Surrogate-model predictions

polar orthorhombic HfO2, Lu at a site normally held by Hf with one P atom in place of a host Hf atom as its nearest neighbour
functional: ML-HSE06
charge-conserving binding energy for Lu_Hf(0) + P_Hf(+1) → Lu_Hf–P_Hf(+1): 0.49 eV